Approximate values from a learned model for possibly hypothetical materials.

[ML-DFT-r2SCAN] triclinic Au₂GaZn₂Sc (space group P1, No. 1) (remark: without LO-TO splitting): maximum zone-center phonon frequency (no LO-TO splitting) = 235 cm^-1